Machine-learning estimates, not calculations

GeO2 [P3121], Br migration by the vacancy mechanism, α-quartz, on O's site, paired with a vacancy of O, charge +1 by ML-predicted r2SCAN meta-GGA -> migration barrier 3.36 eV
hexagonal lanthanum oxide, nearest-neighbor Ge_La–Ca_La pair by ML-predicted HSE06 hybrid DFT -> E_bind for Fermi energy at the conduction band edge (positive = bound) -0.18 eV
rutile titanium dioxide [P42/mnm], nearest-neighbor N_i–N_O pair by surrogate HSE06 hybrid DFT -> E_bind for (N_O–N_i) (q = +8) formed from N_O (q = +5) + N_i (q = +3) (positive = bound) 0.2 eV
HfO2 [Pca21], Si on O's site next to interstitial F by estimated HSE06 hybrid DFT -> E_bind for (Si_O–F_i) (q = +5) formed from Si_O (q = +6) + F_i (q = -1) (positive = bound) 2.26 eV